Surrogate-model predictions

formula, method, work of separation (WoS) [J/m2]
R3̄m Bi(0001)/Fddd TiGe₂(001) interface, ML-estimated r2SCAN+rVV10, 0.75
Ia3̄ La₂O₃(110)/Pnma LaScO₃(100) interface, ML-estimated r2SCAN+rVV10, 1.63